Machine-learning estimates, not calculations

| compound | space group | case | theory | result |
|---|---|---|---|---|
| SiC | P63mc | Y migration by the vacancy mechanism, 4H, on Si's site, paired with a vacancy of Si, charge +1 | ML-estimated HSE06 | migration barrier 6.24 eV |
| HfO2 | Pca21 | Ca occupying one Hf site adjacent to N at a site normally held by O | ML-predicted HSE06 | binding energy when E_F lies at the conduction band's bottom -0.67 eV |